Estimates, from a fitted model

Table. ML-estimated band gap [eV].
Fe3Mo4Br9O14, 1.72
SrTe2GaO, 1.39
YPS2O8, 6.56
lithium potassium europium hydride (Li0.75K0.25EuH3), 1.59
K2ZnSi3Te8, 1.68
Rb6Ca3AlCo4O9, 1.88
potassium neodymium aluminum oxide (K11Nd12Al3O28), 4.92
NiO0.95S0.05, 3.41